## MgCa2Zn (space group Fm-3m), (110) surface
ML-r²SCAN results
DFT-r2SCAN adsorption energy of atomic hydrogen: -0.68 eV